formula & method & interfacial dipole [eV] \\
\hline
I41/amd GdVO4(110) on P21/c TaON(111) & ML-r2SCAN+rVV10 & -0.2 \\
hexagonal HfB$_2$(10$\bar{1}$1)/tetragonal BaTiO$_3$(210) junction & ML-r2SCAN+rVV10 & 1.0 \\
tetragonal ZnCN$_2$(110)/hexagonal MoTe$_2$(0001) junction, coincidence cell 2 & ML-r2SCAN+rVV10 & 0.3 \\
orthorhombic CrB(010)/cubic BaSnO$_3$(100) junction & ML-r2SCAN+rVV10 & 0.4 \\
cubic GaN(100)/trigonal BaMg$_2$Bi$_2$(10$\bar{1}$1) junction & ML-r2SCAN+rVV10 & 2.0 \\
Fd-3m Ge(110) on P2/c GdTaO4(010) & ML-r2SCAN+rVV10 & 0.8 \\
body-centered tetragonal In(001)/orthorhombic Ag$_2$SiO$_3$(001) junction & ML-r2SCAN+rVV10 & -0.8 \\
antifluorite Mg$_2$Si(111)/cubic AlAs(110) junction & ML-r2SCAN+rVV10 & -1.6 \\
rhombohedral CaGa$_2$As$_2$(10$\bar{1}$4)/cubic Si(111) junction, coincidence cell 3 & ML-r2SCAN+rVV10 & -1.0 \\
cubic BP(100)/hexagonal Si$_3$N$_4$(10$\bar{1}$0) junction, coincidence cell 3 & ML-r2SCAN+rVV10 & 0.0 \\
tetragonal PaAs$_2$(001)/cubic NaBr(100) junction & ML-r2SCAN+rVV10 & 0.4 \\
cubic SrO(100)/tetragonal WO$_3$(001) junction & ML-r2SCAN+rVV10 & -2.4 \\
tetragonal MgF$_2$(100)/cubic InSb(110) junction & ML-r2SCAN+rVV10 & 0.3 \\
hexagonal SrAgP(10$\bar{1}$0)/orthorhombic Si$_2$CN$_4$(100) junction & ML-r2SCAN+rVV10 & -1.2 \\
cubic PdCu$_3$(100)/TiSiSb(100) (F$\bar{4}$3m) junction & ML-r2SCAN+rVV10 & 0.4 \\
orthorhombic Rb$_2$S$_3$(100)/orthorhombic Sr$_2$Nb$_2$O$_7$(010) junction & ML-r2SCAN+rVV10 & 0.1 \\